ML-HSE gives the (101) surface of Al2SiTe in I-42d (from the bulk band edges) an EA of 3.62 eV. ML-r²SCAN+rVV10 gives Ag2ZnGeTeS3 (010) in Cm, No. 8 (from the bulk band edges) an EA of 5.06 eV. ML-HSE gives Bi3YS6 (21-34) in R-3, No. 148 (from the bulk band edges) an EA of 3.49 eV. ML-r²SCAN+rVV10 gives In6Sn3Te4S8 (001) in Cccm, No. 66 (from the bulk band edges) an EA of 4.37 eV. ML-HSE predicts that Ba3Al2ZrO8 (11-22) in P-3m1, No. 164 (from the bulk band edges) has an EA of 0.07 eV. ML-HSE gives the (021) surface of Gd2Cr4O15 in P-1 (from the bulk band edges) an EA of 5.53 eV. ML-HSE gives BaPbV2O7 (110) in Cc, No. 9 (from the bulk band edges) an EA of 2.74 eV. ML-HSE predicts that KNiCl3 (0001) in P63/mmc, No. 194 (from the bulk band edges) has an EA of 3.01 eV. ML-HSE predicts that SnSc2Te4 (0001) in R-3m, No. 166 (from the bulk band edges) has an EA of 4.24 eV. ML-HSE gives Mg2TeSe (101) in I-42d, No. 122 (from the bulk band edges) an EA of 3.28 eV. ML-r²SCAN gives the (31-1) surface of Li2Cu2ZrS4 in C2/m (from the bulk band edges) an EA of 4.31 eV. ML-r²SCAN gives the (100) surface of SrP2O6 in C2/c (from the bulk band edges) an EA of 1.60 eV. ML-r²SCAN predicts that Ag2MgGeTe4 (110) in I-4, No. 82 (from the bulk band edges) has an EA of 4.92 eV. ML-r²SCAN gives GaZr2SbO8 (017) in Immm, No. 71 (from the bulk band edges) an EA of 4.84 eV. ML-HSE predicts that the (01-12) surface of BaSnF6 in R-3 (from the bulk band edges) has an EA of 3.16 eV. ML-HSE gives Ca2GeSe4 (201) in C2/m, No. 12 (from the bulk band edges) an EA of 3.71 eV. ML-r²SCAN gives sodalite-type Mg4P6N12S (211) (from the bulk band edges) an EA of 1.37 eV. ML-r²SCAN+rVV10 predicts that RbSrCdCl5 (100) in C2/c, No. 15 (from the bulk band edges) has an EA of 2.63 eV. ML-r²SCAN+rVV10 predicts that Ge4Te3S (11-20) in R3m, No. 160 (from the bulk band edges) has an EA of 4.20 eV. ML-r²SCAN gives the (110) surface of K2(O2)F2 in C2/m (from the bulk band edges) an EA of 2.60 eV. ML-r²SCAN predicts that Sr3HfSn2O9 (10-12) in P-3m1, No. 164 (from the bulk band edges) has an EA of 1.90 eV. ML-HSE gives the (001) surface of SrCrP2O7 in P-1 (from the bulk band edges) an EA of 1.25 eV. ML-r²SCAN gives Sr3Ga10TiO20 (110) in C2/m, No. 12 (from the bulk band edges) an EA of 3.28 eV. ML-r²SCAN+U gives TiV3CuC2O10 (010) in P2/c, No. 13 (from the bulk band edges) an EA of 4.32 eV.